Bi2Se3O10(11-1) [C2/c] on As2O5(100) [P2_12_12_1] was studied in ML-r2SCAN+rVV10 (remark: this method failed a lab check), where its separation work equals 0.8 J m-2. Within ML-r2SCAN+rVV10, Rh(100) [Fm-3m] on Cu2ZnSnSe4(100) [I-4] (remark: this method failed a lab check) is found to have a separation work of 2.8 J m-2. Pm-3m AuZn(110) on P63/mmc Ho(10-11) was studied in ML-r2SCAN+rVV10 (remark: this method failed a lab check), where its separation work equals 3.1 J m-2. Within ML-r2SCAN+rVV10, MgO2H2(0001) [P-3m1] on Mo5Si3(100) [I4/mcm] (remark: this method failed a lab check) is found to have a separation work of 1.1 J m-2. Within ML-r2SCAN+rVV10, ZrSiO4(110) [I4_1/amd] on SrV2O6(101) [Pnma] (remark: this method failed a lab check) is found to have a separation work of 0.8 J m-2. Within ML-r2SCAN+rVV10, GeTe(11-20) [R3m] on CdZnTe2(100) [P-4m2] [zincblende (110)] (remark: this method failed a lab check) is found to have a separation work of 0.5 J m-2. Within ML-r2SCAN+rVV10, WS2(0001) [P6_3/mmc] on MgGeN2(010) [Pna2_1] (remark: this method failed a lab check) is found to have a separation work of 0.4 J m-2. SrF2(110) [Fm-3m] on InSiTe3(0001) [P-31m] was studied in ML-r2SCAN+rVV10 (remark: this method failed a lab check), where its separation work equals 0.3 J m-2. Within ML-r2SCAN+rVV10, Cr2AlC(0001) [P6_3/mmc] on Ru(0001) [P6_3/mmc], coincidence cell 2 (remark: this method failed a lab check) is found to have a separation work of 5.9 J m-2. Within ML-r2SCAN+rVV10, P6/mmm FeSn(0001) on F-43m GaP(111)B (remark: this method failed a lab check) is found to have a separation work of 2.3 J m-2. Pnma LaScO3(111) on Immm LiC(101), fit 2 was studied in ML-r2SCAN+rVV10 (remark: this method failed a lab check), where its separation work equals 1.1 J m-2. Within ML-r2SCAN+rVV10, Ba3P4(110) [Fdd2] on ZnO(11-20) [P6_3mc] (remark: this method failed a lab check) is found to have a separation work of 1.0 J m-2.